About these data: all values are estimated by a machine-learned model of the named method and are neither calculated nor measured. Some random noise has been added.

The ML-HSE06 functional places the pair binding energy (neutral charge states, negative if unbound) for the Co interstitial with W at a site normally held by Si as its nearest neighbour in silicon at 1.7 eV.
Result for a single Bi atom replacing In in the first coordination shell of a vacancy left by a missing In atom in In2O3 (remark: all defects neutral), ML-HSE06 level, pair binding energy: about 3.4 eV.
What does ML-HSE06 give for the binding energy of a complex of Br at a site normally held by As and S substituting for As at nearest-neighbour separation in BAs (remark: all defects neutral)? 0.8 eV.
With ML-r2SCAN+rVV10, the relaxed separation work (lower of the values for leaving the impurity on the film or on the substrate) for an interface holding 12.3 atoms/nm² of C between Ta(110) and spinel-type MgAl2O4(001) (remark: this method failed a lab check: a work of adhesion's change between two substrates) is 0.8 J/m2.
Q: What is the ML-r2SCAN interfacial segregation energy (energy at the preferred interface site, taking the semiconductor interior as zero) for the Be-on-Si substitution at the interface of Si(110) with an overlayer of Au (fcc) (remark: an idealized interface)? A: about -1.4 eV.
For the interstitial trapping energy (energy before capture minus energy after, neutral charge states throughout) of germanium containing one Pt atom in an interstitial position attached to the vacancy-centred S3V cluster, ML-HSE06 yields 1.7 eV.
For As on a host lattice site at the interface between Cr and Ge(001) (remark: an idealized interface), the bulk-to-interface segregation energy at the ML-r2SCAN level of theory is -1.3 eV.
In this work, the separation energy per unit area (after relaxation, impurity kept on the side that minimizes the energy) for Pt(001) on Li2O(110) (antifluorite structure) with 3.4e14 atoms/cm² of Cl between them (remark: not checked against measurements) at the ML-r2SCAN level is about 0.4 J/m².
For reference, the ML-r2SCAN impurity-modified work of separation for the Fe(110)/BaO-ended cubic perovskite-type BaTiO3(001) stack with 12.6 atoms of P per square nanometre between the layers (remark: not checked against measurements) is about 0.68 J/m2.
We consider a complex of Mn at an interstitial site and H occupying one S site at nearest-neighbour separation in bulk 2H-WS2, for which the ML-HSE06 defect binding energy (pair and separate parts all uncharged, positive means bound) is about 1.2 eV.
In this work, the pairing energy (isolated neutral defects minus neutral pair, positive if bound) for Cr at a site normally held by Ge adjacent to Na substituting for Si in SiGe at the ML-HSE06 level is 1.97 eV.
For reference, the ML-r2SCAN segregation energy (minimum dopant energy over interface sites minus its energy within the semiconductor) for the Ag interstitial at the boundary between SiGe(001) and a film of Mo2C (ζ-Fe2N type) (remark: an idealized interface) is -1.81 eV.
